We used a machine-learned model to estimate what the named method would give for every value below; these are not calculations or measurements. Some random noise has been added.

For vanadium at an interstitial site where V2C meets Si(001) (remark: an idealized interface), the segregation energy (negative when the best interface site is more stable than a site inside the semiconductor) at the ML-estimated r2SCAN level of theory is -2.06 eV.
ML-estimated HSE06 predicts the neutral binding energy (referenced to the two isolated neutral defects, positive if pairing is favoured) for a single B interstitial immediately neighbouring interstitial Ti in In0.5Ga0.5As, with In and Ga in alternate (001) planes (the real alloy is mostly random) to be about 1.5 eV.
For the nearest-neighbour configuration of the Cl interstitial and Be occupying one Zr site in zircon, ZrSiO4 (remark: all defects neutral), the pairwise binding energy at the ML-estimated HSE06 level of theory is about 4.7 eV.
Based on ML-estimated HSE06, the complex binding energy (sum of the two neutral formation energies minus that of the neutral pair) for the first-neighbour pair formed by substitutional Sb on the Si site and Hf occupying one Si site in SiGe, ordered as zinc blende (the real alloy is random) is estimated at 0.3 eV.
As for the F interstitial added to the Be4V complex in silicon (remark: all defects neutral), the binding energy of the added interstitial with ML-estimated HSE06 comes out at 3.9 eV.
Checked the ML-estimated HSE06 binding energy (cost of moving the two defects far apart, all species neutral) for the nearest-neighbour configuration of the Ru interstitial and one S atom in place of a host As atom in zinc-blende AlAs and got 0.3 eV.
We consider Ru(0001) in contact with B-ended aluminium diboride-type ZrB2(0001) across an interface containing 0.77 ML of O (remark: this method has passed no lab check, and failed one on pairs that react), for which the ML-estimated r2SCAN+rVV10 work of separation is about 1.63 J/m2.
Here the bulk-to-interface transfer energy (dopant energy at the best interface site minus that in the semiconductor) for an interstitial F atom sitting between the Ti3Cu4 film and the Ge(001) surface (remark: an idealized interface) is given by ML-estimated r2SCAN as -1.5 eV.
The entry for Te occupying one Ge site immediately neighbouring the Ni_i defect in Ge (Fd-3m) (remark: all defects neutral) records the ML-estimated HSE06 pairwise binding energy as about 0.4 eV.
Result for one S atom in an interstitial position placed at the Ti2Ga3-on-Ge(111) interface (remark: an idealized interface), ML-estimated r2SCAN level, interface segregation energy: about -2.3 eV.
The predicted defect-pair binding energy for the 1NN complex of the Ti interstitial with one Ta atom in an interstitial position in SrTiO3 (remark: all defects neutral), using ML-estimated HSE06, is 1.1 eV.
With exchange and correlation described by ML-estimated r2SCAN, the relaxed film-substrate work of separation for the interface between Cu(111) and Ta-ended tungsten carbide-type TaN(0001) containing C at 13.5 atoms per nm² (remark: not checked against measurements) is 3.0 J/m².
Entry for an extra S atom between lattice sites where Ni2Si meets Ge(111) (remark: an idealized interface): ML-estimated r2SCAN segregation energy (final minus initial energy as the dopant leaves the semiconductor interior for the best interface site) = -2.42 eV.
For a system consisting of an extra Mo atom between lattice sites at the Si(001) face beneath a layer of Ni (remark: an idealized interface), the ML-estimated r2SCAN segregation energy (negative when the best interface site is more stable than a site inside the semiconductor) is about -2.6 eV.
With the ML-estimated r2SCAN functional, the relaxed film-substrate work of separation for the Ag(001)-on-W-ended WC(0001) (tungsten carbide structure) interface carrying 3.4 S atoms per square nanometre (remark: not checked against measurements) works out to about 1.00 J/m².
